According to ML-HSE06+SOC, In0.0625Ga0.9375As/MgS on GaAs0.3125P0.6875(001) (remark: this method failed a lab check) has an electron barrier from the first layer into the second of 0.43 eV.
According to ML-HSE06+SOC, In0.125Ga0.875As/Zn0.625Mg0.375Se0.75Te0.25 on Zn0.625Cd0.375Se(001) (remark: this method failed a lab check) has a hole barrier from the first layer into the second of 0.83 eV.
According to ML-HSE06 hybrid DFT, the (011) surface of Ba3TeW2Au4O13 [P-1] (from the bulk band edges) has an ionization energy of 5.61 eV.
At the ML-r2SCAN with HSE06 band edges level, a NbSi2 contact on ZnTe(001) (remark: this method failed a lab check) shows an electron barrier of 1.30 eV.
At the ML-r2SCAN with HSE06 band edges level, Er2Pt on InAs(110) (remark: this method failed a lab check; 4f levels left out) shows an electron barrier of -0.55 eV.
According to ML-r2SCAN meta-GGA, BeTaNF4 [P4/nmm] has a mean electron mass of 1.13 m_e.
At the ML-r2SCAN meta-GGA level, the Tl3Sr–a-HfSiO4 interface (remark: a learned potential made the glass) shows a unrelaxed work of separation of 1.25 J/m².
According to an ML model of a learned potential, amorphous Sb37Si15Se40Te8 has a density of 4.65 g/cm³.
At the ML-HSE06 hybrid DFT level, the In_{i} defect in In3O6Sc [P-1, no. 2] (remark: further charges may be stable) shows a transition level above valence band (0/-1) of 3.63 eV.
At the ML-r2SCAN+rVV10 with HSE06 band edges level, Ta2Ni(101) [I4/mcm] on Si3N4(10-10) [P6_3/m] (remark: this method failed a lab check) shows an electron barrier of 3.27 eV.
According to ML-HSE06+SOC, InxGa1−xAs (x = 0.75)/CdxMg1−xSe (x = 0.125), (001) orientation, at the in-plane lattice constant of InP (remark: this method failed a lab check) has a hole barrier from the first layer into the second of 1.67 eV.
According to ML-r2SCAN meta-GGA, the ClInO3Se(100) surface [Pnma, no. 62] (from the bulk band edges) has an ionization energy of 8.45 eV.
According to ML-r2SCAN with HSE06's shift, amorphous La43Si27As10Te20 (remark: a learned potential made the glass; this method failed a lab check) has a predicted Tauc gap of 1.98 eV.
At the ML-HSE06 hybrid DFT level, BTe3Y4 [Cmmm, no. 65] shows a predicted band gap of 0.00 eV.
According to ML-r2SCAN meta-GGA, amorphous Zr52Ti48 oxide (remark: a learned potential made the glass) has a static dielectric constant of 26.6.
At the ML-r2SCAN meta-GGA level, Sr4MgPb3 [Im-3m] shows a predicted band gap of 0.00 eV.